# Values estimated by a neural network for real and hypothetical materials

Formula  Space group  Method  Estimated energy gap including spin-orbit interaction [eV]
Cd5Te3O  I4/mcm, no. 140  ML-HSE  0.07
indium rhodium telluride (In6RhTe)  R-3, no. 148  ML-r²SCAN  0.00
Pb2Pd2BiScSe7  P2/c, no. 13  ML-HSE  0.45
VZrPbAgO6  P-1, no. 2  ML-HSE  3.36
potassium beryllium lanthanum telluride (K3BeLa3Te7)  R3m, no. 160  ML-HSE  1.70
ordered CsTe0.5Se0.5  Pnma, no. 62  ML-HSE06+D3  2.18
Al14Si4Pb12SeS40  Aea2  ML-r²SCAN  2.12
thallium aluminum molybdenum oxide (TlAlMo2O8)  Pnma, no. 62  ML-HSE  4.97
BaAuAg2Sn  I4mm  ML-r²SCAN  0.00
Zr2H2N6  P21/c, no. 14  ML-HSE  2.82
Mg3NiAgPt3 intermetallic  Immm, no. 71  ML-r²SCAN  0.00
copper uranium selenide (Cu8USe6)  R-3, no. 148  ML-r²SCAN  0.24